Properties predicted by machine learning for materials that may not exist (not simulated directly)

At the ML model of the study of adsorption in HSE06 (starting from r2SCAN's structures) level, Ir3Rh2Os(001) surface (space group P4/mmm, tetragonal) shows a hydrogen adsorption energy calculated with the HSE06 hybrid functional of -0.73 eV.
According to ML-RPBE, Bi3Au5ReSb3P6(10-11) surface (space group P-3, trigonal) has a CO adsorption energy (RPBE) of -0.78 eV.
According to ML-RPBE, PtPd2Ca3(001) surface (space group P4/mmm, tetragonal) has a N adsorption energy (RPBE) of 0.30 eV.
According to ML-BEEF-vdW, on RPBE's structures, Ga11Rh2Mg7(010) surface (space group Cmcm, orthorhombic) has an adsorption energy ΔE_H calculated with the BEEF-vdW functional of 0.01 eV.
According to ML-RPBE, SnZnMn4C2(11-28) surface (space group P-6m2, hexagonal) has a N adsorption energy (RPBE) of -0.17 eV.
According to ML-r²SCAN, Co21V2B6(0001) surface (space group P-3m1, trigonal) has a *NH3 adsorption energy ΔE from r2SCAN of -1.14 eV.
According to ML-RPBE, Ta3Ti2N4(010) surface (space group C2/m, monoclinic) has a C adsorption energy (RPBE) of 0.51 eV.
According to ML-RPBE, SnPt5Cu2(201) surface (space group Pbam, orthorhombic) has a H adsorption energy (RPBE) of -0.46 eV.
According to an ML model of the study of adsorption in HSE06 (starting from r2SCAN's structures), Ti3U2Ge(0001) surface (space group P63/mmc, hexagonal) has a HSE06 adsorption energy of NH3 of -1.08 eV.
According to ML-RPBE, InNiY(11-21) surface (space group P-62m, hexagonal) has a H adsorption energy (RPBE) of -0.62 eV.
At the ML model of the study of adsorption in HSE06 (starting from r2SCAN's structures) level, tricobalt boride(112) surface (space group I-4, tetragonal) shows a sulfur adsorption energy calculated with the HSE06 hybrid functional of -2.00 eV.
According to ML-RPBE, In4Pd3Mg(110) surface (space group Im-3m, cubic) has an OH adsorption energy (RPBE) of -0.34 eV.